Approximate values: calculated results with some random noise added.

For the interfacial segregation energy relative to bulk Si0.5Ge0.5 for In in place of Ge or Si at the interface of Si0.5Ge0.5 on Si(110) (0.6×10¹⁴ per cm²) (remark: the alloy is an ordered stand-in), the approximate r2SCAN value is about 0.01 eV.
We consider Mo Σ9(114) GB + V_Mo (tight site), for which the approximate r2SCAN (Ansatz, on a learned potential's structure, mesh ang: 32) segregation energy normalised per defect is -3.3 eV.
Note that the approximate r2SCAN (VASP, unrelaxed) electron Schottky barrier shift ΔφBn for P for Si in plane 3 (site 2, with 2 Ge and 2 Si as neighbours) at a contact of amorphous Ti0.62(Si,Ge)0.38 on Si0.5Ge0.5, sample 1 is about -0.47 eV.
For O as an interstitial at the interface of Si0.5Ge0.5 on Si(110) (1.19×10¹⁴ per cm²) (remark: the alloy is an ordered stand-in), we find the approximate r2SCAN shift in band alignment of Si0.5Ge0.5 with respect to silicon to be 0.00 eV.
The complex binding energy for neutral defects (isolated defects minus complex) obtained with approximate HSE06 for an interstitial F atom next to an interstitial F atom (F_i–F_i) in 4H-CSi is 3.64 eV.
Next is In0.125Al0.875As0.0625Sb0.9375/In0.0625Al0.25Ga0.6875As0.375Sb0.625 on GaSb(110), where approximate HSE06 with spin–orbit coupling puts the barrier height for electrons going from In0.125Al0.875As0.0625Sb0.9375 to In0.0625Al0.25Ga0.6875As0.375Sb0.625 at about -0.76 eV.
Entry for the PbI2/HfNBr vdW heterojunction: approximate r2SCAN+rVV10 with HSE06 band edges barrier height for electrons going from HfNBr to PbI2 = -0.16 eV.
The approximate r2SCAN+rVV10 with HSE06 band edges data give the barrier height for holes going from MoS2 to PtSe2 for PtSe2 on MoS2 (remark: this method failed a lab check: barrier for holes) as about -1.15 eV.
Method: approximate r2SCAN+rVV10 with HSE06 band edges; property: barrier height for electrons going from LaYO3 to Li3NbO4; structure: a Li3NbO4(110) (I-43m)/LaYO3(100) (Pnma) heterostructure; value: about -2.24 eV.
Within the approximate r2SCAN approximation, the energy at the Al site in bulk Al0.25Ga0.75As relative to the main interface site for In in place of Al or Ga at the interface of Al0.25Ga0.75As on GaAs(001) (1.56×10¹⁴ per cm²) takes the value about 0.1 eV.
In the case of a substitutional Zr impurity at the Al site next to a substitutional C impurity at the O site (Zr_Al–C_O) in α-Al2O3 (R-3c, #167), the complex binding energy for (C_O-Zr_Al)⁰ from C_O⁻¹ + Zr_Al⁺¹ (isolated defects minus complex) from approximate PBE0 is about 1.52 eV.
According to approximate HSE06, the impurity energy in bulk germanium relative to bulk silicon for substitutional Al on Ge or Si sites at the Ge/Si(110) interface (1.59×10¹⁴ per cm²) equals about -0.79 eV.
Turning to interstitial Ru diffusion in anatase O2Ti (I4_1/amd, #141, net charge +4, unpaired electrons: 2), the approximate r2SCAN migration barrier in all three dimensions amounts to 1.32 eV.
The approximate r2SCAN+rVV10 with HSE06 band edges prediction for the barrier height for electrons going from MgF2 to CuCrO2 of a CuCrO2(1-102) (R-3m)/MgF2(100) (P4_2/mnm) heterostructure is about -0.71 eV.
